Surrogate-model predictions

## monoclinic HfO2, Mg atom occupying a Hf site next to an extra, interstitial Fe atom
estimated HSE06 results
binding energy (positive if they attract) (between neutral defects): 5.26 eV

## zinc-blende GaAs (F-43m), La-on-Ga substitution and Be on the Ga sublattice on neighbouring sites
ML-HSE06 results
pair binding energy for a Fermi level at mid-gap: 0.21 eV

## β-Ga2O3, Hf_Ga-Hf_Ga complex
ML-predicted HSE06 results
Fermi-level-dependent binding energy at the conduction band's bottom: -0.32 eV

## wurtzite AlN (P63mc), nearest-neighbor pair of interstitial N and Br on the N site
estimated HSE06 results
fixed-charge binding energy (q = +1): 1.56 eV